compound & symmetry & method & remark & result \\
\hline
tetragonal AgYTe$_{2}$(001)/tetragonal CoPt(001) interface & - & ML-r2SCAN+rVV10 & this method failed a lab check & ideal work of separation 1.96 J/m² \\
In$_{3}$BiSe$_{6}$ & P2$_{1}$/m, #11 & ML-HSE & - & predicted VBM–CBM gap 1.39 eV \\
(BaO)$_{0.742}$(Ta$_{2}$O$_{5}$)$_{0.258}$ glass & - & ML-r2SCAN+rVV10 & a learned potential made the glass & elastic modulus 48.6 GPa \\
ScLa$_{3}$O$_{6}$ & R-3, #148 & ML-r²SCAN & - & shear modulus G 45.4 GPa \\
amorphous As16Sb6Ge78 & - & ML-r2SCAN+D3 & a learned potential made the glass & energy of formation -0.07 eV atom⁻¹ \\
Al$_{2}$Be$_{3}$Ge$_{3}$As$_{8}$ & I-43m, #217 & ML-r²SCAN & - & hole mass 0.38 m0 \\
Ni$_{5}$Si$_{2}$ & C2/c, #15 & ML-r²SCAN & - & E$_{form}$ -0.43 eV atom⁻¹ \\
W(110) bonded to MgCO$_{3}$(10−14) & - & ML-r2SCAN+rVV10 & this method failed a lab check & ideal work of separation 0.69 J/m² \\
Pd$_{5}$In$_{3}$–AlSb(110) interface & - & ML-r²SCAN & - & γ$_{int}$ 0.26 J/m² \\
GaAuTe$_{2}$ & P6$_{3}$/mmc, #194 & ML-r2SCAN+rVV10 & - & shear modulus G 13.2 GPa \\
tetragonal NbP(001)/orthorhombic La$_{2}$TiO$_{5}$(001) interface & - & ML-r2SCAN+rVV10 & this method failed a lab check & ideal work of separation 2.01 J/m² \\
Pb$_{2}$Rb$_{2}$CsF$_{7}$ & C2/m, #12 & ML-r²SCAN & - & E$_{form}$ -2.73 eV atom⁻¹ \\